compound & space group & theory & result \\
\hline
Pd4Mg7Au & P-1 & ML-r2SCAN & estimated E$_{g}$ (with SOC) 0.00 eV \\
PbSi$_{12}$H$_{12}$ & P31c & ML-r2SCAN shifted to the HSE06 gap + SOC & static refractive index n(0) 2.64 \\